Provenance: each value below was estimated by a machine-learned model emulating the named method, and none was calculated or measured. Some random noise has been added.

The short answer is that the ML-estimated HSE06 hybrid DFT incremental binding energy (separate cluster and interstitial minus the combined complex, all neutral) for a vacancy with three Si on neighbouring lattice sites in Ge after capturing molybdenum at an interstitial site is 3.74 eV.
Our ML-estimated HSE06 hybrid DFT estimate of the complex binding energy for neutral pair from neutral constituents (positive if bound) for the (La_{Ge}–S_{i}) defect complex in zinc-blende SiGe (No. 216, an ordered alloy) is about 1.97 eV.
The ML-estimated HSE06 hybrid DFT functional places the binding energy (positive if they attract) (between neutral defects) for Zn on Si's site next to interstitial Cu in zinc-blende SiGe (F-43m, an ordered alloy) at about 1.8 eV.
In the case of the Ba_Si–Ru_Ge pair in zinc-blende SiGe (an ordered alloy), the E_b (positive if bound) for neutral defects from ML-estimated HSE06 hybrid DFT is about 1.7 eV.
The binding energy (positive if they attract) (between neutral defects) obtained with ML-estimated HSE06 hybrid DFT for Co on Ge's site next to H on Ge's site in diamond-cubic Ge (Fd-3m) is 1.0 eV.
In this work, the complex binding energy (positive if bound) for neutral pair from neutral constituents for the Cuᵢ–Mg(Ge) center in α-germanium at the ML-estimated HSE06 hybrid DFT level is about 1.55 eV.
Our ML-estimated HSE06 hybrid DFT estimate of the total cluster binding energy for a vacancy whose nearest neighbours include three S and one Be in diamond cubic Si (remark: all defects neutral) is 9.9 eV.
